Surrogate-model predictions

| Crystal | Space group | Case | Functional | Remark | Result |
|---|---|---|---|---|---|
| zinc-blende GaAs | - | Cu on the Ga sublattice and F occupying one As site side by side | ML-estimated HSE06 | - | pair binding energy at total charge 0 1.94 eV |
| m-HfO2 | - | vacancy of Hf next to interstitial Na | ML-HSE06 | - | binding energy when E_F lies at the conduction band's bottom 3.1 eV |
| alpha-quartz SiO2 | P3221 | nearest-neighbor pair of a V_Si vacancy and a boron atom occupying a silicon site | ML-estimated HSE06 | - | binding energy of the -2 complex 0.37 eV |
| cubic InP | F-43m | O_P-Sc_In pair | surrogate HSE06 | shallow levels aren't counted | transition level above valence band (+1/0) 1.15 eV |
| wurtzite GaN | - | 1NN complex of Mg occupying one Ga site with an extra Co atom between lattice sites | ML-HSE06 | - | reaction energy gain for Mg_Ga(0) + Co_i(+2) → Mg_Ga–Co_i(+2) 1.65 eV |
| zinc-blende GaSb | - | Zr on Ga's site next to a vacancy of Ga | ML-HSE06 | shallow levels aren't counted | ε(-1/-2) − E_V 0.2 eV |
| beta-Ga2O3 | C2/m | nearest-neighbor pair of S at an O site and Mn replacing a Ga atom | ML-HSE06 | shallow levels aren't counted | thermodynamic charge transition level (+4/+3) from the valence band 1.19 eV |
| rutile GeO2 | P42/mnm | interstitial Fe beside La replacing a Ge atom | ML-predicted HSE06 | - | energy lowering upon pairing, La_Ge(-1) + Fe_i(+2) → La_Ge–Fe_i(+1) 1.27 eV |
| sapphire (Al2O3) | - | complex of a vacancy on the aluminum site and a Fe_i interstitial | ML-predicted HSE06 | shallow levels aren't counted | depth of the 0/-1 level below the CBM 6 eV |
| c-BN | - | Be on B's site next to Nb on B's site | ML-HSE06 | shallow levels aren't counted | +1/0 charge-state transition energy above the VBM 3.45 eV |
| monoclinic ZrO2 | - | S on O's site next to interstitial Be | ML-estimated HSE06 | shallow levels aren't counted | ε(+6/+4) measured down from the conduction band edge 4.1 eV |
| 2H-AlN | - | complex of a S_N substitution and a Mn_i interstitial | ML-HSE06 | shallow levels aren't counted | thermodynamic charge transition level (+2/+1) from the valence band 2.58 eV |
| 4H-SiC | - | Ta on C's site next to interstitial H | estimated HSE06 | - | binding energy (positive if they attract) (between neutral defects) 2.98 eV |
| diamond cubic Si | - | first-neighbour pair formed by the Be_Si substitutional defect and an interstitial Mn atom | surrogate HSE06 | - | binding energy associated with Be_Si(-2) + Mn_i(+2) → Be_Si–Mn_i(0) 2.1 eV |
| bixbyite In2O3 | - | complex of a N interstitial and a Ni_i interstitial | ML-HSE06 | shallow levels aren't counted | location of ε(+4/+3) above the valence band edge 0.43 eV |
| 2H-WS2 | - | Ge_W-Ta_W pair | surrogate HSE06 | - | binding energy (positive if they attract) (Ge_W(0) + Ta_W(-1) → Ge_W–Ta_W(-1)) -0.07 eV |
| InGaZnO4 | P2/m | La_Ga-O_Zn pair, an ordered alloy | estimated HSE06 | shallow levels aren't counted | ε(0/-1) above the valence band maximum 2.74 eV |
| ZnO | - | Pt in interstitial configuration carrying total charge +3, wurtzite | ML-predicted HSE06 | - | activation energy for migration 1.24 eV |
| diamond | - | Pt on C's site next to interstitial O | surrogate HSE06 | shallow levels aren't counted | transition level above valence band (+2/+1) 0.14 eV |
| zinc-blende ZnSe | - | diffusing S interstitials carrying total charge +1 | ML-estimated r2SCAN | - | migration energy 0.71 eV |
| rock-salt ZrN | - | Lu_N–V_N pair | ML-estimated r2SCAN | - | long-range migration barrier 3.92 eV |
| rutile TiO2 | P42/mnm | Mg_Ti-S_O complex | estimated HSE06 | shallow levels aren't counted | +2/0 level, VBM-referenced 1.48 eV |
| Hf0.5Zr0.5O2 in hafnia's polar orthorhombic form, with Hf and Zr in alternate (001) planes | - | Ga at a Hf site paired with substitutional Li on the Zr sublattice | ML-estimated HSE06 | shallow levels aren't counted | ε(0/-1) − E_V 1.15 eV |
| bulk 2H-MoS2 | - | As_Mo-Be_Mo pair | ML-HSE06 | shallow levels aren't counted | energy of the -1/-2 transition above the valence band top 0.66 eV |
| zinc-blende CdTe | - | Ar interstitial with charge 0 | ML-predicted HSE06 | - | hopping barrier for long-range diffusion 0.74 eV |
| BAs | F-43m | Br atom at an interstitial site [-1], zinc-blende | estimated HSE06 | - | migration energy 1.49 eV |